These calculated values have been blurred a little, so none is exact

Task: estimate the approximate HSE06 result for Mg on Sc's site next to Mg on Sc's site in cubic Sc2O3 (Ia-3) (remark: the host may rearrange around Mg_Sc–Mg_Sc(+1)).
Answer: transition level above valence band (+1/0) 0.67 eV

Task: estimate the approximate HSE06 result for Y at a site normally held by Ge immediately neighbouring the Hf-on-Ge substitution in quartz-type GeO2 (remark: Hf_Ge–Y_Ge(0) is lower with its parts further apart; Hf_Ge–Y_Ge(-1) is lower with its parts further apart).
Answer: ε(0/-1) referenced to the valence band edge 2.49 eV

Task: estimate the approximate r2SCAN result for the -3 state of In_Ga + V_Ga complex in wurtzite GaN.
Answer: migration barrier (within the (0 0 1) plane) 2.51 eV

Task: estimate the approximate r2SCAN result for interstitial Br diffusion in SiC (F-43m) (3C, charge +1) (remark: r2SCAN's barrier changed by -0.31 eV from the smaller supercell to the larger, so it may not be converged in the cell's size; In r2SCAN a form with the displaced host atom further from the guest, or the host further rearranged, lies up to 0.4 eV below the lowest compact form).
Answer: rate-limiting migration barrier (in all three dimensions) 1.6 eV

Task: estimate the approximate HSE06 result for one H atom in an interstitial position adjacent to interstitial N in 2H-AlN.
Answer: binding energy associated with H_i(+1) + N_i(-1) → H_i–N_i(0) 2.41 eV

Q: What does approximate HSE06 give for Bi on Si's site next to P on Si's site in diamond cubic Si (Fd-3m)?
A: The ε(+1/0) above the valence band maximum is 0.86 eV.

Q: What does approximate r2SCAN give for S_O with a neighbouring V_O, q = +2 in θ-Al2O3?
A: The long-range migration barrier (along [0 1 0]) is 2.62 eV.

Q: What does approximate HSE06 give for Y occupying one Hf site directly beside Y on the Hf sublattice in Hf0.5Zr0.5O2 in hafnia's polar orthorhombic form, with Hf and Zr in alternate (001) planes (remark: the host may rearrange around Y_Hf–Y_Hf(+2); the host may rearrange around Y_Hf–Y_Hf(+1))?
A: The ε(+2/+1) referenced to the valence band edge is 0.74 eV.

Q: What does approximate HSE06 give for a complex of a C_N substitution and the N vacancy in orthorhombic Si2N2O (remark: C_N–v_N(0) can rearrange into a lower defect; C_N–v_N can rearrange into a lower defect)?
A: The 0/-1 thermodynamic level below the CBM is 2.7 eV.

Q: What does approximate HSE06 give for calcium replacing a hafnium atom in m-HfO2 (remark: the host may rearrange around Ca_Hf(0))?
A: The transition level above valence band (0/-2) is 1.27 eV.

Task: estimate the approximate HSE06 result for the 1NN complex of Ti on the Mg sublattice with one B atom in place of a host Mg atom in rock-salt MgO (remark: B_Mg–Ti_Mg can rearrange into a lower defect).
Answer: transition level for 0/-1 relative to the VBM 5.97 eV

Task: estimate the approximate HSE06 result for the lanthanum vacancy in rhombohedral LaAlO3 (R-3c).
Answer: transition level above valence band (+1/0) 0.25 eV

Q: What does approximate HSE06 give for the Ge_Si-Mg_Si complex in quartz (SiO2) (P3221) (remark: the host may rearrange around Mg_Si(0))?
A: The energy released by the reaction Ge_Si(0) + Mg_Si(0) → Ge_Si–Mg_Si(0) is 0 eV.

Task: estimate the approximate r2SCAN result for vacancy-assisted Zr on Ti sites (with V_Ti) in TiN (rock-salt).
Answer: migration barrier (in all three dimensions) 4.1 eV

Task: estimate the approximate HSE06 result for Sc on the Zr sublattice immediately neighbouring one C atom in place of a host O atom in monoclinic ZrO2.
Answer: position of the +1/-3 level above the VBM 3.26 eV

Q: What does approximate HSE06 give for the 1NN complex of O occupying one As site with the Si-on-Al substitution in zinc-blende AlAs (F-43m)?
A: The ε(+2/+1) above the valence band maximum is 0.27 eV.

Task: estimate the approximate HSE06 result for a nearest-neighbor pair of a missing O atom and an Al atom occupying a Ga site in InGaZnO4 (P2/m) (an ordered alloy).
Answer: E_B (neutral) -0.5 eV